# A fitted model's guesses (not calculations)

Compound & Symmetry & Method & Electrical resistivity at 300 K [uOhm cm] \\
\hline
Sc3TiMn5Pt2 & P-42m & ML-r2SCAN & 78 \\